Approximate values from a learned model for possibly hypothetical materials (not first-principles results).

an ML model of the study of adsorption in HSE06+D4 (starting from r2SCAN's structures) run on cubic intermetallic Y4PdGa12(100) slab (Im-3m) finished: H adsorption energy (HSE06+D4) = -0.46 eV
ML-RPBE run on Tm2Mg3Ru (P4/mmm), (101) surface finished: hydrogen adsorption energy calculated with the RPBE functional = -0.68 eV
an ML model of the study of adsorption in HSE06+D4 (starting from r2SCAN's structures) run on orthorhombic niobium nickel germanide NbNiGe(100) slab (Pnma) finished: O adsorption energy (HSE06+D4) = -1.73 eV
ML-RPBE run on FeB (P4/mmm), (113) surface finished: carbon adsorption energy calculated with the RPBE functional = 2.24 eV
ML-r²SCAN run on VMn3Pd12 (P4/mmm), (100) surface finished: F adsorption energy (r2SCAN) = -1.20 eV
ML-RPBE run on tetragonal intermetallic Hf3Cu2(001) slab (I4/mmm) finished: oxygen adsorption energy calculated with the RPBE functional = -2.20 eV
ML-RPBE run on WPt2Zn (P4/mmm), (001) surface finished: hydrogen adsorption energy calculated with the RPBE functional = -0.17 eV
ML-RPBE run on TiO(SO3) (P212121), (011) surface finished: nitrogen adsorption energy calculated with the RPBE functional = 1.85 eV
ML-RPBE run on orthorhombic yttrium aluminum silicide Y5AlSi5(011) slab (Cmcm) finished: CO adsorption energy (RPBE) = -1.13 eV
an ML model of the study of adsorption in HSE06+D4 (starting from r2SCAN's structures) run on Y3Ni3Ga8 (Immm), (001) surface finished: energy of adsorption of CO from the D4-corrected HSE06 hybrid functional = -1.85 eV
ML-RPBE run on CaSiAs2 (I-42d), (110) surface finished: chlorine adsorption energy calculated with the RPBE functional = -1.35 eV
ML-r²SCAN run on tetragonal intermetallic Co2TaGa(112) slab (I4/mmm) finished: F adsorption energy (r2SCAN) = -1.73 eV
ML-RPBE run on rhombohedral platinum selenide Pt3Se4(10-17) slab (R-3m) finished: hydrogen adsorption energy calculated with the RPBE functional = -0.01 eV
ML-r²SCAN run on orthorhombic tantalum cobalt boride Ta3CoB3(001) slab (Cmcm) finished: r2SCAN-calculated adsorption energy E_ads for CO = -2.93 eV
ML-RPBE run on rhombohedral zinc copper vanadium oxide Zn2Cu3VO8(01-12) slab (R-3m) finished: hydrogen adsorption energy calculated with the RPBE functional = -1.38 eV
ML-BEEF-vdW, on RPBE's structures run on rhombohedral ordered PaSb0.5As0.5(0001) slab (R-3m) finished: E_ads(N) from BEEF-vdW = -2.21 eV